Machine-learning estimates for real and hypothetical materials (not first-principles results)

[ML-DFT-r2SCAN] CsCu3Sb2Se5 (Cmcm, #63), neutral V_Cu, Cu-rich growth conditions: formation energy = 0.17 eV
[ML-DFT-r2SCAN] K3Nd2Th6Nb2As9O44 (C2/m), neutral O vacancy, O-rich: formation energy = 2.00 eV
[ML-DFT-r2SCAN] Fe3N2 (R-3c, #167), neutral V_N, N-rich growth conditions: formation energy = 0.57 eV
[ML-DFT-r2SCAN] barium metavanadate (Pnma, #62), neutral Vac_V, V-rich growth conditions: formation energy = 10.98 eV
[ML-DFT-r2SCAN] Li2O2Pd (Immm, #71), neutral V_O, O-rich growth conditions: formation energy = 3.32 eV
[ML-DFT-r2SCAN] CPtTiV (P-3m1, #164), neutral Vac_C, C-rich growth conditions: formation energy = 1.89 eV
[ML-r2SCAN+rVV10] K5Na3Tl2Ga6Te16 (P2/m), neutral Ga vacancy, Ga-rich: formation energy = 2.29 eV
[ML-DFT-r2SCAN] C15H19ClO3 (P-1, #2), neutral V_O, O-rich growth conditions: formation energy = 2.33 eV